Sr7LaSiAg2 (Cm) by ML-r²SCAN -> wavelength (dip in reflectance) 467 nm